Estimates from a network trained on simulations.

CsPbCl3(100) deposited on SnO(001) by ML-r²SCAN+rVV10 with HSE06 band edges → valence band lineup (film measured from the substrate) -0.60 eV
MgSc2S4(100) deposited on SrTe(100) by ML-r²SCAN+rVV10 with HSE06 band edges → valence band lineup (film measured from the substrate) -1.73 eV
Gd2O3(110) deposited on PbZrO3(001) by ML-r²SCAN+rVV10 with HSE06 band edges (remark: 4f levels left out) → valence band lineup (film measured from the substrate) -0.84 eV
La2SiO5(010) deposited on NaCl(100) by ML-r²SCAN+rVV10 with HSE06 band edges → valence band lineup (film measured from the substrate) 0.75 eV
BP(110) deposited on ZnSnAs2(100) by ML-r²SCAN+rVV10 with HSE06 band edges → valence band lineup (film measured from the substrate) -0.46 eV
P41212 SiO2(100) on I4/mmm CaO2(001) by ML-r²SCAN+rVV10 with HSE06 band edges → valence band lineup (film measured from the substrate) -1.51 eV
Cm ScAl3N4(010) [wurtzite (11-20)] on Pca21 ZrO2(110) by ML-r²SCAN+rVV10 with HSE06 band edges → valence band lineup (film measured from the substrate) 1.44 eV
ZnGa2Te4(100) deposited on tetragonal BaTiO3(100) by ML-r²SCAN+rVV10 with HSE06 band edges → valence band lineup (film measured from the substrate) 0.83 eV
PbSe(100) deposited on FeAs2(101) by ML-r²SCAN+rVV10 with HSE06 band edges → valence band lineup (film measured from the substrate) 0.11 eV
Bi2Al4O9(010) deposited on RbBr(110) by ML-r²SCAN+rVV10 with HSE06 band edges → valence band lineup (film measured from the substrate) 0.07 eV
Bi2S3(100) deposited on CeO2(110) by ML-r²SCAN+rVV10 with HSE06 band edges → valence band lineup (film measured from the substrate) 1.12 eV
Fm-3m SnTe(100) on P-3m1 CaMg2N2(0001) by ML-r²SCAN+rVV10 with HSE06 band edges → valence band lineup (film measured from the substrate) 0.79 eV
HfS3(001) deposited on MgIn2S4(100) by ML-r²SCAN+rVV10 with HSE06 band edges → valence band lineup (film measured from the substrate) 0.87 eV
BaZnOS(110) deposited on In4Sn3O12(001) by ML-r²SCAN+rVV10 with HSE06 band edges → valence band lineup (film measured from the substrate) 2.29 eV
Fm-3m LiBr(100) on P-3m1 HfS2(0001) by ML-r²SCAN+rVV10 with HSE06 band edges → valence band lineup (film measured from the substrate) -0.17 eV
K2PtS2(013) deposited on Rb2PtCl6(111) by ML-r²SCAN+rVV10 with HSE06 band edges → valence band lineup (film measured from the substrate) 1.94 eV
Sn2S3(001) deposited on monoclinic HfZrO4(001) [ferroelectric hafnia (100)] by ML-r²SCAN+rVV10 with HSE06 band edges → valence band lineup (film measured from the substrate) 2.99 eV
P42/ncm AuI(001) on P3221 SiO2(01-11) by ML-r²SCAN+rVV10 with HSE06 band edges → valence band lineup (film measured from the substrate) 4.32 eV
AgBr(100) deposited on NdOCl(001) by ML-r²SCAN+rVV10 with HSE06 band edges (remark: 4f levels left out) → valence band lineup (film measured from the substrate) 1.94 eV
SiC2N4(110) deposited on KI(100) by ML-r²SCAN+rVV10 with HSE06 band edges → valence band lineup (film measured from the substrate) -0.95 eV
La2O2S(01-11) deposited on Cu2CdSnTe4(001) by ML-r²SCAN+rVV10 with HSE06 band edges → valence band lineup (film measured from the substrate) -1.69 eV
P42/mmc PtS(101) on Fm-3m MgS(100) by ML-r²SCAN+rVV10 with HSE06 band edges → valence band lineup (film measured from the substrate) 1.27 eV
Cu3VS4(100) deposited on cubic SrZrO3(110) by ML-r²SCAN+rVV10 with HSE06 band edges → valence band lineup (film measured from the substrate) 1.52 eV
R-3c AlF3(0001) on R-3 Sc6MoO12(10-11) by ML-r²SCAN+rVV10 with HSE06 band edges → valence band lineup (film measured from the substrate) -3.43 eV